Estimates for ideal, clean interfaces

Compound; Theory; Remark; Work of separation [J/m²]
film of tetragonal Ba₂ZrO₄(001) on cubic BaZrO₃(100); ML-r²SCAN+rVV10; -; 2.7
P42/mnm TaO2(100) on P63/mmc CuAlO2(11-20); ML-r²SCAN+rVV10; this method failed a lab check: work of separation; 1.5
Cmcm LaRh(010) on Pm-3m TbHg(100); ML-r²SCAN+rVV10; -; 2
Fm-3m Ni(111) on Cmcm FeAl6(100); ML-r²SCAN+rVV10; -; 3.6
film of tetragonal CoPt(100) on tetragonal Pd₄S(001); ML-r²SCAN+rVV10; -; 3.9
film of hexagonal ZrB₂(10-11) on tetragonal Sn(110); ML-r²SCAN+rVV10; -; 1.9
film of tetragonal HfO₂(001) on cubic ScF₃(100); ML-r²SCAN+rVV10; -; 1.4
film of orthorhombic ScGe₂(001) on cubic SrS(100); ML-r²SCAN+rVV10; this method failed a lab check: work of separation; 0.6